Cr(110) on top of VSi2(11−21) was studied in ML-r²SCAN+rVV10 (remark: this method failed a lab check), where its work of separation equals 4.08 J/m2. Within ML-r²SCAN+rVV10, Mo(110) on top of O-terminated PtCoO2(0001) (remark: this method failed a lab check) is found to have a work of separation of 4.52 J/m2. Within ML-r²SCAN+rVV10, Rh(111) on top of LiGaO2(100) (remark: this method failed a lab check) is found to have a work of separation of 2.05 J/m2. CuAu(101) on top of Mo2C(111) was studied in ML-r²SCAN+rVV10 (remark: this method failed a lab check), where its work of separation equals 2.90 J/m2.